InGa2P3 in Cmc2_1, No. 36, missing P atom (v_P) | ML-r2SCAN with HSE06 band edges (remark: further charges may be stable) | (1+/0) donor level above the valence band 1.1 eV
Y (10-10)/monolayer HfS2 contact | ML-r2SCAN+rVV10 with HSE06 band edges (remark: this method failed a lab check) | n-type barrier height 0.4 eV